Estimates only: a machine-learned model predicted what each named method would give, and no value below is a calculation or measurement. Some random noise has been added.

For the In(101)/Ta2O5(111) (B-type pentoxide structure) interface after the addition of an amount of F equivalent to 1 ML (remark: this method failed a lab check: a work of adhesion's change between two substrates), the ML-predicted r2SCAN+rVV10 work of separation after relaxation is about 1.1 J/m2.
With exchange and correlation described by ML-predicted r2SCAN, the relaxed interfacial work of separation for NiAl(110) deposited over Ti impurities at 5.1e14 cm⁻² on rutile-type MgF2(110) (remark: not checked against measurements) is 0.8 J/m2.
With ML-predicted r2SCAN+rVV10, the work of separation after relaxation for the Nb(110)-on-rock salt-type NaCl(110) interface carrying 1.06 ML of F (remark: this method failed a lab check: a work of adhesion's change between two substrates) is 0.43 J/m².
The ML-predicted r2SCAN+rVV10 number for the work of adhesion (energy per area to part the interface into relaxed surfaces, leaving the impurity where the energy is lower) of the K(110)/Ti-ended 211 MAX-type Ti2AlN(0001) interface after the addition of B impurities at 7.8e14 cm⁻² (remark: this method has passed no lab check, and failed one on pairs that react) is 1.6 J/m2.
Note on Au(111)/zinc blende-type SiC(110) with an amount of Ti equivalent to 1/2 ML between film and substrate (remark: not checked against measurements): relaxed work of separation with ML-predicted r2SCAN is about 3.0 J/m2.
For the work of separation after relaxation for In(101) deposited over a sheet density of 1.3e15 F atoms per cm² on fluorite-type NiSi2(110) (remark: this method has passed no lab check, and failed one on pairs that react), the ML-predicted r2SCAN+rVV10 value is 0.56 J/m².
This section concerns Ti-ended aluminium diboride-type TiB2(0001) covered first with 14.2 F atoms per square nanometre and then with Be(0001) (remark: this method has passed no lab check, and failed one on pairs that react), whose relaxed film-substrate work of separation in ML-predicted r2SCAN+rVV10 is 0.47 J/m².
Next is Cr(110) on N-ended TaN(0001) (tungsten carbide structure) with B at 8.1 atoms per nm² where the two meet (remark: not checked against measurements), where ML-predicted r2SCAN puts the relaxed adhesion energy (work per area to split the interface, minimized over which surface keeps the impurity) at 3.3 J/m².
For the interface between Pt(111) and O-ended PtCoO2(0001) (delafossite structure) containing B at an areal density of 10.4 nm^-2 (remark: not checked against measurements), the ML-predicted r2SCAN relaxed work of separation is 3.9 J/m².
Note on a film of Pt(111) on rutile-type RuO2(100) with a sheet density of 1.4e15 S atoms per cm² at the interface (remark: this method has passed no lab check, and failed one on pairs that react): relaxed work of separation (cost per unit area of detaching the film, with the impurity on the more favourable face) with ML-predicted r2SCAN+rVV10 is 0.9 J/m².
Question: For Rh(111) bonded to Ga2O3(100) (β-gallia structure) with 8.5e14 atoms/cm² of N in between (remark: this method failed a lab check: a work of adhesion's change between two substrates), what is the work of separation after relaxation in ML-predicted r2SCAN+rVV10? Answer: about 0.6 J/m2.
[ML-predicted r2SCAN+rVV10] The relaxed work of separation for the Ni(111)/HfSiO4(100) (zircon structure) boundary decorated with 6.4 atoms of Zr per square nanometre (remark: this method failed a lab check: a work of adhesion's change between two substrates) is about 1.9 J/m².
The short answer is that the ML-predicted r2SCAN separation energy per unit area (after relaxation, impurity kept on the side that minimizes the energy) for the Hf(0001)/rock salt-type LiCl(001) interface after the addition of N at an areal density of 14.0 nm^-2 (remark: not checked against measurements) is 0.3 J/m2.
For the work of separation (relaxed separated slabs minus the joined interface, per unit area, with the impurity on its preferred side) for Al3Sc(111) on FeB-type HfSi(210) with B at a coverage of 0.38 ML where the two meet (remark: not checked against measurements), the ML-predicted r2SCAN value is 2.4 J/m².
In ML-predicted r2SCAN, the relaxed separation energy per unit area associated with the CuAu(101)/Ru-ended caesium chloride-type RuSi(111) stack with 5.9e14 H atoms per square centimetre between the layers (remark: not checked against measurements) is about 2.00 J/m2.
Estimated relaxed separation energy per unit area for Al(001)/Al-ended AlB2(0001) (aluminium diboride structure) with 3.2e14 B atoms per square centimetre between film and substrate (remark: not checked against measurements) (ML-predicted r2SCAN): 1.8 J/m2.
